Learned estimates of DFT results for known or invented materials.

formula, space group, theory, remark, result
ordered Na1.25Li3.75OsO5, P4/nbm, ML-r2SCAN, -, density of states effective mass of holes 10.1 mₑ
non-crystalline MgSnZnGeOx (Mg:Sn:Zn:Ge = 36:26:21:17), -, ML-r²SCAN+rVV10, a learned potential made the glass, average number of nearest neighbors per cation 4.96
Mg2FeWO6, P2_1/c, ML-r²SCAN+U and HSE06, -, refractive index n 2.12
Hf4Ta2MnCu2Au, Amm2, ML-r2SCAN, -, longitudinal sound velocity 4.12 km/s
Sr2FePO6, P21/m, ML-r²SCAN+U, -, bulk modulus (K) 127 GPa
Zn2BAsN4, R-3m, ML-HSE06, -, estimated fundamental gap including spin–orbit effects 2.83 eV
Ga2P3S9F3, P6_3/m, ML-r²SCAN+SOC, -, SOC-corrected r2SCAN band gap 2.75 eV
Ir6ZnAs4, P-6m2, ML-r2SCAN, -, theoretical density 14.8 g/cm^3